Neural-network predictions for materials that may not exist

[ML-DFT-r2SCAN] Ba16HfSn7O32 (C2/m): zero point energy = 48.8 meV/atom
[ML-DFT-r2SCAN] Bi2MgPdO6 (R-3): zero point energy = 59.4 meV/atom
[ML-r2SCAN+rVV10] ScTe (P-3m1): zero point energy = 25.6 meV/atom
[ML-DFT-r2SCAN] BiScSe3 (R3c): zero point energy = 23.7 meV/atom
[ML-DFT-r2SCAN] Lu3TiO3 (C2/m): zero point energy = 47.7 meV/atom
[ML-r2SCAN+U] Ba2MnCrO6 (P21/c): zero point energy = 59.8 meV/atom
[ML-DFT-r2SCAN] Sr2CaSiTc3O14 (P21/c): zero point energy = 69.7 meV/atom
[ML-DFT-r2SCAN] Na3Ba2TaN4 (C2/c): zero point energy = 47.1 meV/atom
[ML-DFT-r2SCAN] Mg8Se7S (F-43m): zero point energy = 36.5 meV/atom
[ML-DFT-r2SCAN] YScS3 (Pnma): zero point energy = 39.1 meV/atom
[ML-r2SCAN+rVV10] IPb4O4Cl (P4/n): zero point energy = 36.9 meV/atom
[ML-DFT-r2SCAN] Hf2ZrN (C2221): zero point energy = 42.3 meV/atom
[ML-r2SCAN+rVV10] LuMg3InSe6 (P21): zero point energy = 30.1 meV/atom
[ML-r2SCAN+rVV10] Nd4Sb3 (I-43d): zero point energy = 18.5 meV/atom
[ML-r2SCAN+U] Zn2Cr5Ni2O12 (P2): zero point energy = 72.3 meV/atom
[ML-DFT-r2SCAN] Cs3AcV2O8 (P-3m1): zero point energy = 55.1 meV/atom
[ML-DFT-r2SCAN] K4Na6V6S5O15 (P1): zero point energy = 57.1 meV/atom
[ML-r2SCAN+U+rVV10] LiTi2Cl6 (P2/m): zero point energy = 35.9 meV/atom
[ML-r2SCAN+U] MnFeIn2O6 (Ibca): zero point energy = 63.7 meV/atom
[ML-r2SCAN+rVV10] PtP2O6 (R3): zero point energy = 98 meV/atom
[ML-DFT-r2SCAN] Ba3MgIrO6 (R-3c): zero point energy = 50.6 meV/atom
[ML-DFT-r2SCAN] Be2ZnSe2S (Cmc21): zero point energy = 53.1 meV/atom
[ML-DFT-r2SCAN] Sr2Zn12Ag2Au3 (P-42m): zero point energy = 21.2 meV/atom
[ML-DFT-r2SCAN] Ra2RuO2Se2 (C2/m): zero point energy = 35.6 meV/atom